Values estimated by a neural network (not simulated directly)

[ML-r2SCAN with hybrid band edges] amorphous Nb0.6Tm0.4O2.1 on 4H-SiC (remark: a learned potential made the glass; this method failed a lab check; 4f levels left out): CBM of Nb0.6Tm0.4O2.1 relative to 4H-SiC = -0.26 eV
[ML-r2SCAN with hybrid band edges] interface between a-B0.8Al0.2O1.5 and InGaAs2 (remark: a learned potential made the glass; this method failed a lab check): CBM of B0.8Al0.2O1.5 relative to InGaAs2 = 4.91 eV
[ML-r2SCAN with hybrid band edges] interface between a-Ta0.9Al0.1O1.75N0.44 and 4H-SiC (remark: a learned potential made the glass; this method failed a lab check): CBM of Ta0.9Al0.1O1.75N0.44 relative to 4H-SiC = -0.08 eV
[ML-r2SCAN with hybrid band edges] interface between a-In2O3 and InGaAs2 (remark: a learned potential made the glass; this method failed a lab check): CBM of In2O3 relative to InGaAs2 = -0.59 eV
[ML-r2SCAN with hybrid band edges] interface between a-Ga2O3 and Ga2AsP (remark: a learned potential made the glass; this method failed a lab check): CBM of Ga2O3 relative to Ga2AsP = -0.51 eV
[ML-r2SCAN with hybrid band edges] interface between a-Ti0.7La0.3O1.59N0.18 and GaN (remark: a learned potential made the glass; this method failed a lab check): CBM of Ti0.7La0.3O1.59N0.18 relative to GaN = 0.81 eV
[ML-r2SCAN with hybrid band edges] amorphous Ga0.7B0.3O1.5 on 4H-SiC (remark: a learned potential made the glass; this method failed a lab check): CBM of Ga0.7B0.3O1.5 relative to 4H-SiC = -0.25 eV
[ML-r2SCAN with hybrid band edges] interface between a-Ca0.6Ta0.4O1.6 and ML MoSe2 (remark: a learned potential made the glass; this method failed a lab check): CBM of Ca0.6Ta0.4O1.6 relative to MoSe2 = 2.68 eV
[ML-r2SCAN with hybrid band edges] amorphous Hf0.7Nb0.3O2.15 on GaN (remark: a learned potential made the glass; this method failed a lab check): CBM of Hf0.7Nb0.3O2.15 relative to GaN = 1.22 eV
[ML-r2SCAN with hybrid band edges] amorphous Dy0.6Al0.4O1.5 on monolayer MoS2 (remark: a learned potential made the glass; this method failed a lab check; 4f levels left out): CBM of Dy0.6Al0.4O1.5 relative to MoS2 = 3.24 eV
[ML-r2SCAN with hybrid band edges] interface between a-Hf0.7Y0.3O1.85 and Ge (remark: a learned potential made the glass; this method failed a lab check): CBM of Hf0.7Y0.3O1.85 relative to Ge = 2.73 eV
[ML-r2SCAN with hybrid band edges] interface between a-B0.9Al0.1O1.5 and Si (remark: a learned potential made the glass; this method failed a lab check): CBM of B0.9Al0.1O1.5 relative to Si = 3.53 eV
[ML-r2SCAN with hybrid band edges] interface between a-P0.6Ga0.4O2.1 and InGaAs2 (remark: a learned potential made the glass; this method failed a lab check): CBM of P0.6Ga0.4O2.1 relative to InGaAs2 = 3.64 eV
[ML-r2SCAN with hybrid band edges] interface between a-Sc0.7Sn0.3O1.65 and In2AsP (remark: a learned potential made the glass; this method failed a lab check): CBM of Sc0.7Sn0.3O1.65 relative to In2AsP = 1.87 eV
[ML-r2SCAN with hybrid band edges] interface between a-Al0.6P0.4O1.9 and 4H-SiC (remark: a learned potential made the glass; this method failed a lab check): CBM of Al0.6P0.4O1.9 relative to 4H-SiC = 2.56 eV
[ML-r2SCAN with hybrid band edges] amorphous La0.8Ta0.2O1.7 on monolayer MoS2 (remark: a learned potential made the glass; this method failed a lab check): CBM of La0.8Ta0.2O1.7 relative to MoS2 = 3.62 eV
[ML-r2SCAN with hybrid band edges] interface between a-Ti0.9Zr0.1O2 and 4H-SiC (remark: a learned potential made the glass; this method failed a lab check): CBM of Ti0.9Zr0.1O2 relative to 4H-SiC = -0.40 eV
[ML-r2SCAN with hybrid band edges] interface between a-Si0.8Sc0.2O1.9 and Ge7Sn (remark: a learned potential made the glass; this method failed a lab check): CBM of Si0.8Sc0.2O1.9 relative to Ge7Sn = 4.39 eV
[ML-r2SCAN with hybrid band edges] amorphous N2O3 on monolayer MoS2 (remark: a learned potential made the glass; this method failed a lab check): CBM of N2O3 relative to MoS2 = 1.83 eV
[ML-r2SCAN with hybrid band edges] interface between a-Hf0.8Ge0.2O2 and 4H-SiC (remark: a learned potential made the glass; this method failed a lab check): CBM of Hf0.8Ge0.2O2 relative to 4H-SiC = 0.89 eV
[ML-r2SCAN with hybrid band edges] interface between a-GeO and GaN (remark: a learned potential made the glass; this method failed a lab check): CBM of GeO relative to GaN = 1.29 eV
[ML-r2SCAN with hybrid band edges] interface between a-SnBaO3 and 4H-SiC (remark: a learned potential made the glass; this method failed a lab check): CBM of SnBaO3 relative to 4H-SiC = -1.01 eV
[ML-r2SCAN with hybrid band edges] interface between a-Ti0.9Dy0.1Se1.42N0.35 and GaN (remark: a learned potential made the glass; this method failed a lab check; 4f levels left out): CBM of Ti0.9Dy0.1Se1.42N0.35 relative to GaN = 0.51 eV
[ML-r2SCAN with hybrid band edges] amorphous La0.9Be0.1O2.01N0.22 on GaN (remark: a learned potential made the glass; this method failed a lab check): CBM of La0.9Be0.1O2.01N0.22 relative to GaN = 1.54 eV
[ML-r2SCAN with hybrid band edges] interface between a-Ga2Sn2O7 and Ge (remark: a learned potential made the glass; this method failed a lab check): CBM of Ga2Sn2O7 relative to Ge = -0.40 eV
[ML-r2SCAN with hybrid band edges] amorphous Al0.9Si0.1O1.13N0.28 on GaN (remark: a learned potential made the glass; this method failed a lab check): CBM of Al0.9Si0.1O1.13N0.28 relative to GaN = 2.39 eV
[ML-r2SCAN with hybrid band edges] interface between a-Al0.9Si0.1N1.03 and GaN (remark: a learned potential made the glass; this method failed a lab check): CBM of Al0.9Si0.1N1.03 relative to GaN = 1.13 eV
[ML-r2SCAN with hybrid band edges] interface between a-Si0.9Hf0.1O2 and 4H-SiC (remark: a learned potential made the glass; this method failed a lab check): CBM of Si0.9Hf0.1O2 relative to 4H-SiC = 2.79 eV
[ML-r2SCAN with hybrid band edges] amorphous Mg0.7Hf0.3O1.3 on 4H-SiC (remark: a learned potential made the glass; this method failed a lab check): CBM of Mg0.7Hf0.3O1.3 relative to 4H-SiC = 0.35 eV
[ML-r2SCAN with hybrid band edges] interface between a-Be0.5Zr0.5O1.09N0.27 and 4H-SiC (remark: a learned potential made the glass; this method failed a lab check): CBM of Be0.5Zr0.5O1.09N0.27 relative to 4H-SiC = 0.25 eV
[ML-r2SCAN with hybrid band edges] interface between a-Hf0.6Si0.4O2 and GaAs (remark: a learned potential made the glass; this method failed a lab check): CBM of Hf0.6Si0.4O2 relative to GaAs = 2.67 eV
[ML-r2SCAN with hybrid band edges] interface between a-Tm0.7Ga0.3O1.29N0.14 and 4H-SiC (remark: a learned potential made the glass; this method failed a lab check; 4f levels left out): CBM of Tm0.7Ga0.3O1.29N0.14 relative to 4H-SiC = -0.11 eV